Properties predicted by machine learning for real and hypothetical materials.

| formula | symmetry | system | functional | remark | defect formation energy with EF halfway between the VBM and CBM [eV] |
|---|---|---|---|---|---|
| BaTiO3 | C2221 | Hg on Ba's site, in the growth that favours it most | ML-r²SCAN with HSE06 band edges | further charges may be stable | 1.7 |
| Ag2Ga2SeS3 | C2 | interstitial H atom, in the growth that favours it most | ML-r²SCAN with HSE06 band edges | further charges may be stable | 1.4 |
| Sr2CaUS6 | P21/c | Tm substitutional on Sr, in the growth that favours it most | ML-r²SCAN+rVV10 with HSE06 band edges | further charges may be stable | 0.3 |
| GaAs | F-43m | Mg on Ga's site, in the growth that favours it most | ML-r²SCAN with HSE06 band edges | further charges may be stable | 0.3 |